Output of a DFT surrogate for real and hypothetical materials

In$_3$LaO$_6$ in Cmcm, (010) facet by ML-DFT (r2SCAN) -> VBM depth below vacuum 6.32 eV